- a-Ge₁₇Sb₁₂Se₇₁: ML-DFT (r2SCAN) (remark: a learned potential made the glass) static dielectric constant 11.5
- β-AlGaO₃/β-AlIn₀.₅Ga₀.₅O₃ heterojunction grown on β-Al₀.₂₅In₀.₂₅Ga₁.₅O₃(010): an ML model of a dielectric-dependent hybrid + spin-orbit coupling (remark: this method failed a lab check) ΔE_v (β-AlGaO₃ relative to β-AlIn₀.₅Ga₀.₅O₃) 0.07 eV
- HfNi on amorphous HfSiO4 with 2 O/nm² between them: ML-DFT (r2SCAN) (remark: a learned potential made the glass) work per unit area to separate the interface without relaxation 2.61 J/m²
- a-Ta₀.₉₂Si₀.₀₈O₂.₄₆: ML-r²SCAN+rVV10 (remark: a learned potential made the glass) elastic modulus 89 GPa
- Br9 Nb3 Rb2 (space group C2/m): ML-DFT (r2SCAN) formation energy from the elements -1.38 eV per atom
- Ba2 Ga2 Pd1 Pt3 (space group P1): ML-DFT (r2SCAN) modulus of rigidity (G) 22.6 GPa
- Bi1 Hf1 O5 Y1 (space group C2/c): ML-DFT (r2SCAN) electron band mass 0.92 mₑ
- Bi2 Ni1 O4(1 1 0) surface (space group P4₂/mbc): ML-DFT (r2SCAN) ionization energy 4.99 eV